Crystal, Symmetry, Case, Theory, Remark, Result
Au₄La₂MgZn₃, P4̄m2, -, ML-DFT (r2SCAN), -, Young's modulus 41.4 GPa
Sr2WO4S, R3m, -, ML-r2SCAN shifted to the HSE06 gap, -, birefringence at 589 nm 0.116
Co₂La₇Sb₂, Cmmm, -, ML-DFT (r2SCAN), -, absorptive part of the interband relative permittivity at 1.5 eV 20.9
Au₉Co₂Pt₉Sn₄, P3m1, -, ML-DFT (r2SCAN), -, largest on-site spin moment (sphere-integrated) 2.20 μ_B
BiO₇W₃, P4₂/mmc, -, ML-r2SCAN+U, -, Young's modulus 222 GPa
CaO₆RuSrTi, P2₁, -, ML-r2SCAN+U, -, current spin polarisation P -100 %
BiHo₃Rb₄Te₈, Pnna, -, ML-r2SCAN+rVV10, -, hole effective mass along [001] 3.3 m_0
Ag₄Al₃Cu₃S₂Se₇Te₅, I2₁2₁2₁, -, ML-r2SCAN + spin-orbit coupling, -, Eg (r2SCAN+SOC) 0.33 eV
MoO₆Y₂, Aea2, Pb substituting for Y (PbY), "ML-r2SCAN, against HSE06's band edges", -, "deepest defect energy level (above the VBM or below the CBM, whichever is closer) 1.88 eV"
Na4TlSbCl12, I41/amd, -, ML-r2SCAN+rVV10 shifted to the HSE06 gap, -, long-wavelength refractive index 1.80
interface between ScZn and GaP(100), -, -, ML-r2SCAN with HSE06 band edges, this method failed a lab check, Schottky barrier height for holes 1.38 eV
Ni2InGe, P21/m, -, ML-DFT (r2SCAN), -, CIELAB lightness L* 77.8
CaCs₂O₆Se₂, P4̄2c, -, ML-DFT (r2SCAN), -, hole effective mass in the ab plane 7.5 m_0
Ag₃Cl₃InNb₃O₁₅, P1, -, ML-DFT (r2SCAN), -, hole Fröhlich parameter αh 7.4
GaNbRh, P3̄m1, -, ML-DFT (r2SCAN), -, absorptive part of the interband relative permittivity at 1 eV 35.0
monoclinic MoO₂(010)/hexagonal InN(112̄0) interface, -, -, ML-r2SCAN+rVV10, -, closest atomic contact across the interface 1.85 angstrom